Estimates, from a fitted model

For each compound: ML-estimated static dielectric constant; ML-estimated total thermal conductivity [W/(cm K)]; ML-estimated optical dielectric constant; ML-estimated compression modulus [GPa]
SbF5 = 4.89, 0.0257, 2.0, 14
Ca2MnGe2O7 = 11.5, 0.0234, 3.0, 90
PbGeMoO6 = 30.7, 0.0191, 4.8, 80
Fe2Ba4N4O = 21.8, 0.0205, 7.7, 62
barium yttrium tantalum oxide Ba3YTa3O12 = 30.4, 0.0129, 4.1, 120
gallium titanium niobium telluride GaTiNbTe6 = 24.0, 0.0129, 14, 30
Ba2Mg0.83Zn0.17WO6 = 19.0, 0.0331, 4.2, 130
bismuth aluminum vanadium oxide Bi0.52Al0.48VO4 (I41/amd, no. 141) = 27.8, 0.0229, 5.0, 100
potassium terbium vanadium oxide K3TbV2O8 (P21/m, no. 11) = 10.6, 0.0219, 3.2, 48
lanthanum magnesium palladium selenide La2MgPdSe6 = 19.9, 0.0106, 10, 68
Rh0.5Ni0.5O2 = 17.4, 0.126, 14, 170
B0.92Yb0.08N = 8.0, 0.280, 3.9, 140
Ba2EuTaO6 = 36.1, 0.0305, 4.3, 130
Ba0.4Sr1.6PtGeO6 = 12.3, 0.0211, 4.2, 120
P21/c MgZnF4 = 6.7, 0.055, 2.0, 90
HfSnO3 = 17.2, 0.058, 4.7, 32
Ag6MnSeO8 = 11.5, 0.0097, 5.7, 80
rubidium platinum oxide Rb10Pt2O9 = 8.5, 0.0110, 3.3, 34
Ba1.98Sr0.02TbNbCe0.018O6.04 = 41.2, 0.0242, 4.5, 140
Ba2YbNbCe0.0175La0.0005S6.036 = 28.6, 0.0086, 7.1, 63
chromium rhenium oxide Cr0.8Re0.2O2 = 18.2, 0.084, 7.6, 210
tin bismuth bromide Sn2Bi3Br17 = 8.9, 0.00411, 4.5, 11
LiClO3 = 5.7, 0.0171, 2.5, 27
samarium titanium niobium oxide SmTiNbO6 = 33.5, 0.0205, 4.9, 140
Ca2CoSe2O7 = 9.0, 0.0170, 3.2, 60
P4mm PbTi0.9Hf0.1O3 = 136, 0.0211, 5.8, 76
iron silver oxide Fe5Ag3O9 = 15.5, 0.0363, 6.2, 140
TbEuPH5O7 = 8.2, 0.0213, 2.9, 70
potassium sodium fluoride K0.3Na0.7F = 5.5, 0.062, 1.8, 42
CaSb2O4 = 9.5, 0.0236, 4.0, 36
Ba2Mg0.9Zn0.1WO6 = 18.7, 0.0357, 4.1, 140
O6SnTaYb = 19.5, 0.0456, 4.1, 170